Learned estimates of DFT results for known or invented materials (not calculations):

Compound & Space group & Case & Functional & Remark & Result \\
\hline
Ru2CuCa2 & Immm & - & ML-DFT (r2SCAN) & without LO-TO splitting & maximum zone-center phonon frequency (no LO-TO splitting) 278 1/cm \\
Sn5Ti5O14 & P1 & - & ML-DFT (r2SCAN) & - & mean linear CTE at 300 K 7.8 ×10⁻⁶ K⁻¹ \\
crystalline Mo3Mg on top of a-Al2O3, interfacial oxygen 2 nm⁻² & - & - & ML-DFT (r2SCAN) & a learned potential made the glass & work of adhesion Wad for rigid separation 2.29 J/m2 \\
In0.9375Ga0.0625As/In0.9375Ga0.0625P, pseudomorphic on GaAs0.375Sb0.625(001) & - & - & ML-HSE06 + spin-orbit coupling & this method failed a lab check & CBO (In0.9375Ga0.0625P − In0.9375Ga0.0625As) 0.48 eV \\
ordered BeAl0.25Ga0.75CuSeS2 & R3m & - & ML-DFT (r2SCAN) & - & effective mass (holes) 0.85 mₑ \\
LiK5Ge2O7 & P2_1/c & - & ML-DFT (r2SCAN) & - & electron effective mass m* 0.47 mₑ \\
Cr2TlS4 & R-3m & (0001) surface plane & ML-BEEF-vdW, on RPBE's structures & - & BEEF-vdW-computed energy of adsorption for CO -0.06 eV \\
Pb2SrO3 & Pnma & - & ML-hybrid DFT (HSE06) & - & predicted bandgap energy 2.70 eV \\
P-3m1 La2O2Se (01-11) on top of R3m InSe (0001) & - & - & ML-r2SCAN+rVV10 with HSE06 band edges & - & VBO (La2O2Se − InSe) 0.55 eV \\
Ge covered by a-Ti0.8Hf0.2O2 & - & - & ML-r2SCAN with hybrid band edges & a learned potential made the glass; this method failed a lab check & electron barrier height 1.26 eV \\
LaGeSe & P4/nmm & - & ML-DFT (r2SCAN) & - & shear modulus G 33.9 GPa \\
amorphous Co63B19Fe18 & - & - & ML-DFT (r2SCAN) & a learned potential made the glass & formation energy 0.02 eV/atom \\
monolayer InSe/TaN (100) interface & - & - & ML-r2SCAN+rVV10 with HSE06 band edges & this method failed a lab check & n-type Schottky barrier height 0.59 eV \\
ScCsSe2 & R3m & - & ML-HSE06 with spin-orbit coupling where it matters, averaged at 300 K, over all directions & - & average hole effective mass (HSE06) 0.64 mₑ \\
ZnMgSi2N4 & I-4 & Si on Mg's site, in the growth that favours it most & ML-r2SCAN with HSE06 band edges & further charges may be stable & formation energy ΔEf with the Fermi level at the center of the bandgap 0.82 eV \\
MgBaGe3 & I4mm & - & ML-DFT (r2SCAN) & without LO-TO splitting & maximum zone-center phonon frequency (no LO-TO splitting) 255 1/cm \\
CoSe homobilayer & - & - & ML-r2SCAN+rVV10 & this method failed a lab check & W_sep 0.380 J/m2 \\
amorphous P58B25Ni17 oxide & - & - & ML-r2SCAN+rVV10 & a learned potential made the glass & mass density 2.66 g cm⁻³ \\
Zr2Ga on InGaP2(001) & - & - & ML-r2SCAN with HSE06 band edges & this method failed a lab check & n-type Schottky barrier height 0.73 eV \\
AuIn2Te3 & Immm & - & ML-DFT (r2SCAN) & - & unscreened plasma frequency 4.76 eV \\
ordered Mg0.25Zn0.75 & P6_3/mmc & (0001) surface plane & ML-DFT (r2SCAN) & - & surface energy σ 0.70 J/m2 \\
LaRa6P7S22 & P2_1 & - & ML-r2SCAN+rVV10 & - & shear modulus G 15.1 GPa \\
W3Ti on amorphous Al2O3 with 4.5 O/nm² between them & - & - & ML-DFT (r2SCAN) & a learned potential made the glass & work of adhesion Wad for rigid separation 2.41 J/m2 \\
PtRb2I4 & I4/mmm & - & ML-r2SCAN+rVV10 & - & effective mass (holes) 3.9 mₑ \\